| Crystal | Symmetry | Case | Method | Remark | Result |
|---|---|---|---|---|---|
| hexagonal V2AlC(10-10) on hexagonal Ru(10-10) | - | - | ML-r2SCAN+rVV10 | this method failed a lab check | W_sep 3.93 J m⁻² |
| AsBaLi | P-6m2, #187 | As-site C | ML-HSE | further charges may be stable | charge-state transition level (+/0) referenced to the VBM 0.43 eV |
| Ag3AmCl8 | C222, #21 | - | ML-HSE | - | predicted bandgap energy 0.00 eV |
| cubic SiGe(110)/rhombohedral Al2O3(01-12) | - | - | ML-r2SCAN+rVV10 with HSE06 band edges | - | valence-band edge of the film above that of the substrate 4.83 eV |
| amorphous Hf45Zr44La11 oxynitride with 15% N | - | - | ML-r²SCAN | a learned potential made the glass | static k value 23.6 |
| SiO2/HfO2 (amorphous, oxide dipole layer with Y/Tm = 75/25) | - | - | ML-r²SCAN | a learned potential made the glass; this method failed a lab check; the HfO2 is largely crystalline | gate threshold voltage shift -0.350 V |
| In0.5625Al0.4375As–In0.125Ga0.875Sb heterointerface, strained to GaSb (001) | - | - | ML-HSE06+SOC | this method failed a lab check | valence-band edge of the first layer above that of the second layer -0.73 eV |
| Al2CdO4 | Fd-3m, #227 | - | ML-r2SCAN, quasi-harmonic to first order | - | average linear CTE at 300 K (r2SCAN) 5.8 ×10⁻⁶ K⁻¹ |
| Al2CuO4Se9Ti6 | Amm2, #38 | (010) surface plane | ML-r²SCAN | - | energy of adsorption of OOH (r²SCAN meta-GGA) 2.87 eV |
| SmAl3B2 | P6/mmm | - | ML-r²SCAN | - | bulk elastic modulus 125 GPa |
| a-In0.44Hf0.31Al0.25O1.655 | - | - | ML-r2SCAN with HSE06's shift | a learned potential made the glass; this method failed a lab check | predicted Tauc bandgap E_g 3.60 eV |
| Nb3Pt on Si(111), with segregated O | - | - | ML-r2SCAN with HSE06 band edges | this method failed a lab check | n-type Schottky barrier 0.43 eV |
| Hf4LuN5 | R-3m, #166 | (10-11) surface plane | ML-r²SCAN | - | surface formation energy 2.29 J m⁻² |
| GaLaOS2 | Pnma, #62 | - | ML-r²SCAN | - | orientation-averaged linear expansion coefficient α(300 K) 11.0 ×10⁻⁶ K⁻¹ |
| AuIn2Y | Cmcm, #63 | - | ML-r²SCAN | - | intraband plasma frequency 3.76 eV |
| CaFe2O4-type SrY2O4(001)/tetragonal Ga2AsP(001) [zincblende (100)] | - | - | ML-r2SCAN+rVV10 with HSE06 band edges | - | valence-band edge of the film above that of the substrate -3.02 eV |